Properties predicted by machine learning for real and hypothetical materials (not calculations)

At the ML-r2SCAN level, Cs₄V₂O₃(SO₄)₄ (space group No. 2) shows a distance to the next valence band of 0.004 eV. According to ML-r2SCAN+rVV10, Ca₂In₄Bi₃Sb₂ (space group No. 9) has a bulk over shear modulus of 2.71. According to ML-r2SCAN+rVV10 with HSE06 band edges, Ga on Be's site in Zn3BeSe4 (space group P-3c1) (in the growth that favours it most) (remark: further charges may be stable) has a formation energy with Fermi level at valence band top (charge +1) of -1.25 eV. At the ML-r2SCAN level, Ti₅CuGa₄ (space group No. 123) shows an estimated band gap with spin-orbit coupling of 0.00 eV.